Surrogate-model predictions

According to ML-estimated HSE06, interstitial N next to interstitial vanadium (V, which isn't a vacancy) in α-quartz SiO2 (P3221) (remark: shallow levels aren't counted) has a charge-state transition level (+1/0) referenced to the VBM of 4.58 eV.